Surrogate-model predictions

4H-SiC, defect pair of an Al-on-C substitution and an Au-on-Si substitution; ML-estimated HSE06 hybrid DFT (remark: shallow levels aren't counted); trap level E_t − E_v (2-/3-): 2.99 eV
monoclinic HfO2 (space group P21/c), vacancy of O next to interstitial Cu; ML-estimated HSE06 hybrid DFT; binding energy for V_O[2+] + Cu_i[2+] -> (V_O–Cu_i)[4+] (positive if bound): -0.62 eV
tetragonal ZrO2 (space group P42/nmc, #137), migration of the Cl_O–V_O pair, singly positive; ML-predicted r2SCAN meta-GGA; migration barrier: 2.43 eV
theta-Al2O3 (space group C2/m, #12), defect pair of an In-on-Al substitution and a Si-on-Al substitution; ML-estimated HSE06 hybrid DFT; binding energy for In_Al[0] + Si_Al[-] -> (In_Al–Si_Al)[-] (positive if bound): 0.53 eV